These calculated values have been blurred a little, so none is exact

| Formula | Case | Method | (+3/+1) thermodynamic transition level below the conduction band edge [eV] |
|---|---|---|---|
| wurtzite gallium nitride | phosphorus-gallium pair (P_N–Ga_i) | approximate HSE06 | 0.97 |